Estimates for ideal, clean interfaces

According to ML-predicted r2SCAN+rVV10, a CoB(001) (Pnma)/Ag(111) (Fm-3m) junction has a W_sep of 2.55 J m⁻².
According to ML-predicted r2SCAN+rVV10, a La2BiO2(103) (I4/mmm)/PtSn2(111) (Fm-3m) junction has a W_sep of 0.91 J m⁻².
At the ML-predicted r2SCAN+rVV10 level, a HfH2(101) (I4/mmm)/SrAg5(0001) (P6/mmm) junction shows a W_sep of 1.93 J m⁻².
According to ML-predicted r2SCAN+rVV10, an InI(010) (Cmcm)/Rb2P3(001) (Fmmm) junction has a W_sep of 0.34 J m⁻².